Estimated by a model fitted to DFT

{"formula": "film of LiO(10-10) [P63/mmc] on ZnGa2O4(111) [Fd-3m]", "xc": "ML-predicted r2SCAN+rVV10", "work of separation (WoS) [J m-2]": 1.64}
{"formula": "film of Bi3Se4(0001) [R-3m] on NdZn(110) [Pm-3m]", "xc": "ML-predicted r2SCAN+rVV10", "work of separation (WoS) [J m-2]": 2.1}